Estimated by a model fitted to DFT

4H-SiC, pair made of a Bi atom occupying a Si lattice site and a N atom occupying a Si lattice site (Bi_Si–N_Si) / ML-predicted HSE06 hybrid DFT (remark: shallow levels aren't counted) / (0/-) defect level below the bottom of the conduction band: 0.41 eV
BN (space group F-43m), Si on B's site next to interstitial Na / ML-HSE06 hybrid DFT (remark: shallow levels aren't counted) / (2+/+) defect level below the bottom of the conduction band: 1.46 eV
AlN, pair made of a C atom occupying a N lattice site and a W atom occupying an Al lattice site (C_N–W_Al) / surrogate HSE06 hybrid DFT (remark: shallow levels aren't counted) / (-/2-) defect level below the bottom of the conduction band: 0.02 eV
monoclinic ZrO2 (space group P21/c), pair made of a Cu atom occupying a Zr lattice site and a N atom occupying an O lattice site (Cu_Zr–N_O) / ML-estimated HSE06 hybrid DFT (remark: shallow levels aren't counted) / (3+/2+) defect level below the bottom of the conduction band: 4.04 eV
zinc-blende SiGe (space group F-43m), O on Ge's site next to S on Ge's site, an ordered alloy / ML-predicted HSE06 hybrid DFT (remark: shallow levels aren't counted) / (2+/+) defect level below the bottom of the conduction band: 0.67 eV
ZnTe, pair made of a Ge atom occupying a Zn lattice site and a Ti atom occupying a Zn lattice site (Ge_Zn–Ti_Zn) / ML-predicted HSE06 hybrid DFT (remark: shallow levels aren't counted) / (2+/0) defect level below the bottom of the conduction band: 1.38 eV
beta-Ga2O3 (space group C2/m), pair made of a P atom occupying a Ga lattice site and a vacancy on the Ga sublattice (P_Ga–V_Ga) / ML-predicted HSE06 hybrid DFT (remark: shallow levels aren't counted) / (2+/+) defect level below the bottom of the conduction band: 3.29 eV
alpha-Al2O3, pair made of a Be atom occupying an Al lattice site and a Fe atom occupying an Al lattice site (Be_Al–Fe_Al) / ML-estimated HSE06 hybrid DFT (remark: shallow levels aren't counted) / (2+/+) defect level below the bottom of the conduction band: 7.72 eV